| compound | symmetry | system | method | remark | result |
|---|---|---|---|---|---|
| rhombohedral KYbO2(10-14) slab | #166 | - | ML-DFT (r2SCAN) | - | ionization energy 3.29 eV |
| a-Ga14Ge4Se82 | - | - | an ML model of a learned potential | - | mass density 4.25 g/cm³ |
| Ta5Ti8Co2Rh7 | I-43m | - | ML-DFT (r2SCAN) | - | E_f -0.56 eV/atom |
| triclinic TaAl2(SbO4)2(OH)2·8H2O | #2 | - | ML-r2SCAN+U | - | modulus of rigidity 29.1 GPa |
| crystalline Nb3W in contact with Al2O3, with 2 interfacial O atoms per nm² | - | - | ML-DFT (r2SCAN) | a learned potential made the glass | W_sep (unrelaxed) 2.59 J/m² |
| orthorhombic SrCa2Hf2O7 | #42 | - | ML-hybrid DFT (HSE06) | - | estimated band gap Eg 5.61 eV |
| orthorhombic SmCu(CN2)2 | #60 | - | ML-DFT (r2SCAN) | - | modulus of rigidity 23.9 GPa |
| a-Si0.69Zr0.17Al0.14OxNy (N/(N+O) = 0.38) | - | - | ML-r2SCAN with HSE06's shift | a learned potential made the glass; this method failed a lab check | estimated Tauc-plot optical bandgap 3.95 eV |
| crystalline RuAlN2 in contact with Al2O3 | - | - | ML-DFT (r2SCAN) | a learned potential made the glass | W_sep (unrelaxed) 2.02 J/m² |
| tetragonal Li3Mg2F7 | #139 | - | ML-DFT (r2SCAN) | without LO-TO splitting | highest phonon wavenumber at q = 0 (without LO–TO splitting) 572 cm⁻¹ |
| rhombohedral Al7Ge2(0001) slab | #166 | - | ML-DFT (r2SCAN) | - | E_vac − EF 4.28 eV |
| hexagonal carbon | #194 | dilute B substitutional (B_C) | ML-r2SCAN+rVV10 | - | ΔH_sol (elemental solute reference) 1.04 eV |